Calculated results with some random noise added

compound; symmetry; case; functional; remark; Eb for (Nᵢ–Nᵢ)⁻ formed from Nᵢ⁻ + Nᵢ⁰ (positive means attraction) [eV]
monoclinic hafnium(IV) oxide; #14; N at an interstitial site paired with N at an interstitial site; approximate hybrid DFT (HSE06); N_i can rearrange into a lower defect; 2.51